Surrogate-model predictions

| formula | space group | case | functional | result |
|---|---|---|---|---|
| sapphire (Al2O3) | - | O-As pair (O_i–As_O) | estimated HSE06 | binding energy (positive if they attract) (As_O(+1) + O_i(0) → As_O–O_i(+1)) 2.15 eV |
| diamond cubic Si | Fd-3m | K-Se pair (K_i–Se_Si) | ML-estimated HSE06 | binding energy (positive if they attract) (between neutral defects) 0.56 eV |
| β-Si3N4 | - | vacancy-Li pair (V_N–Li_Si) | ML-estimated HSE06 | binding energy (positive if they attract) (Li_Si(-3) + v_N(+1) → Li_Si–v_N(-2)) 4.1 eV |
| monoclinic HfO2 | P2_1/c | Cr-Nb pair (Cr_i–Nb_Hf) | estimated HSE06 | binding energy (positive if they attract) (Nb_Hf(+1) + Cr_i(+4) → Nb_Hf–Cr_i(+5)) -0.59 eV |